Rough figures, taken from calculations and perturbed at random

polar orthorhombic HfO2 in Pca2_1, Sr_Hf-Zr_Hf associate / approximate hybrid DFT (HSE06) / E_b for neutral defects (isolated defects minus complex): -0.2 eV